Surrogate-model predictions for real and hypothetical materials:

ML-HSE06 predicts that silicon at the vanadium position (Si_V) in ScVO4 (scandium vanadate) (space group Cmcm, No. 63) (remark: further charges may be stable) has a (0/−1) CTL above the VBM of 1.1 eV.
ML-r2SCAN+rVV10 with HSE06 band edges gives a tin interstitial (Sn_i) in SnSe2 (tin diselenide) (space group I-42d, No. 122) (remark: further charges may be stable) a (0/−1) CTL above the VBM of 1.6 eV.
ML-HSE06 predicts that lanthanum at the hafnium position (La_Hf) in HfO2 (hafnia) (space group P2_1/c, No. 14) (remark: further charges may be stable) has a (0/−1) CTL above the VBM of 0.6 eV.
ML-r2SCAN with HSE06 band edges predicts that iodine at the selenium position (I_Se) in MgSe2 (space group Pa-3, No. 205) (remark: further charges may be stable) has a (0/−1) CTL above the VBM of 1.7 eV.
ML-r2SCAN with HSE06 band edges gives a fluorine interstitial (F_i) in KBaSeF (space group P4/nmm, No. 129) (remark: further charges may be stable) a (0/−1) CTL above the VBM of 1.0 eV.
ML-HSE06 gives nitrogen at the selenium position (N_Se) in In8ZnMgP8Se2 (space group P2_1/m, No. 11) (remark: further charges may be stable) a (0/−1) CTL above the VBM of 0.0 eV.
ML-r2SCAN+rVV10 with HSE06 band edges predicts that Bi on S's site in Bi2S3 (space group P-1) (remark: further charges may be stable) has a (0/−1) CTL above the VBM of 1.2 eV.
ML-HSE06 gives H vacancy in Li2SrH4 (space group P3m1) (remark: further charges may be stable) a (0/−1) CTL above the VBM of 3.9 eV.
ML-r2SCAN+rVV10 with HSE06 band edges gives the chlorine vacancy (V_Cl) in HfCl4 (hafnium tetrachloride) (space group I4/mmm, No. 139) (remark: further charges may be stable) a (0/−1) CTL above the VBM of 4.3 eV.
ML-r2SCAN+rVV10 with HSE06 band edges predicts that the tellurium vacancy (V_Te) in ScCuCaTeS2 (space group Cmcm, No. 63) (remark: further charges may be stable) has a (0/−1) CTL above the VBM of 0.9 eV.
ML-HSE06 gives sulfur at the phosphorus position (S_P) in Ag2P3 (space group C2/m, No. 12) (remark: further charges may be stable) a (0/−1) CTL above the VBM of 1.0 eV.
ML-HSE06 gives nitrogen at the sulfur position (N_S) in Ag2ZnSnS4 (silver zinc tin sulfide) (space group I-4, No. 82) (remark: further charges may be stable) a (0/−1) CTL above the VBM of 0.6 eV.
ML-HSE06 predicts that oxygen at the fluorine position (O_F) in CuBaSeF (space group P4/nmm, No. 129) (remark: further charges may be stable) has a (0/−1) CTL above the VBM of 0.0 eV.
ML-DD-RSH-CAM gives the arsenic vacancy (V_As) in CdCaNa2As2 (space group Pmc2_1, No. 26) (remark: further charges may be stable) a (0/−1) CTL above the VBM of 1.2 eV.
ML-r2SCAN with HSE06 band edges predicts that N on O's site in SrB2O4 (space group Pbcn) (remark: further charges may be stable) has a (0/−1) CTL above the VBM of 3.0 eV.
ML-HSE06 predicts that cobalt at the arsenic position (Co_As) in ZnBaAsF (space group P4/nmm, No. 129) (remark: further charges may be stable) has a (0/−1) CTL above the VBM of 0.6 eV.
ML-HSE06 gives Li on Ca's site in Ba3Ca2Si2N6 (space group C2/c) (remark: further charges may be stable) a (0/−1) CTL above the VBM of 0.4 eV.
ML-HSE06 predicts that the sodium vacancy (V_Na) in NaErSe2O8 (space group P-1, No. 2) (remark: further charges may be stable; 4f levels left out) has a (0/−1) CTL above the VBM of 0.8 eV.
ML-r2SCAN with HSE06 band edges predicts that the nitrogen vacancy (V_N) in Si3N4 (silicon nitride) (space group P6_3/m, No. 176) (remark: further charges may be stable) has a (0/−1) CTL above the VBM of 3.4 eV.
ML-r2SCAN with HSE06 band edges predicts that Na on Hf's site in Na2Y2HfS6 (space group C2/m) (remark: further charges may be stable) has a (0/−1) CTL above the VBM of 0.5 eV.
ML-r2SCAN+rVV10 with HSE06 band edges gives arsenic at the germanium position (As_Ge) in GeSe2 (germanium diselenide) (space group Fdd2, No. 43) (remark: further charges may be stable) a (0/−1) CTL above the VBM of 1.5 eV.
ML-r2SCAN+rVV10 with HSE06 band edges predicts that nitrogen at the sulfur position (N_S) in MgS (magnesium sulfide) (space group Pmn2_1, No. 31) (remark: further charges may be stable) has a (0/−1) CTL above the VBM of 1.4 eV.
ML-HSE06 gives Li on Hg's site in CuHg2AlSe4 (space group I-4) (remark: further charges may be stable) a (0/−1) CTL above the VBM of 0.0 eV.
ML-r2SCAN+rVV10 with HSE06 band edges predicts that manganese at the aluminum position (Mn_Al) in MgAl2S4 (magnesium thioaluminate) (space group R-3m, No. 166) (remark: further charges may be stable) has a (0/−1) CTL above the VBM of 1.1 eV.